Surrogate-model predictions for materials that may not exist

MnNi$_{6}$Al$_{5}$ (Cmmm, #65) was studied in ML-r²SCAN, where its estimated band gap equals 0.00 eV.
Within an ML model of a learned potential, amorphous Sc69Se31 oxynitride with 28% N is found to have a density of 4.13 g/cm³.